Values estimated by a neural network (not calculations)

O13 Te6 Zn1 (space group R-3, no. 148) by ML-r2SCAN meta-GGA → in-plane electron effective mass m*ab 3.0 m_e
C8Na6N2O (space group Cc) by ML-HSE06 hybrid DFT → predicted SOC-corrected band gap 3.38 eV
Co3 Ni2 Y2 (space group C2/m, no. 12) by ML-r2SCAN meta-GGA → interband part of Im ε(ω) at a photon energy of 3 eV 14.3
Co1 Ta1 V2 (space group Fm-3m, no. 225) by ML-r2SCAN meta-GGA → net magnetic moment μ 0.038 Bohr magnetons per atom